Learned estimates of DFT results for real and hypothetical materials (not simulated directly).

ML-r²SCAN+rVV10 run on AlAs₂ in P1̄ finished: phonon band centre = 209 cm-1
ML-DFT (r2SCAN) run on C₃GeZr₄ in P6₃/mmc finished: phonon band centre = 321 cm-1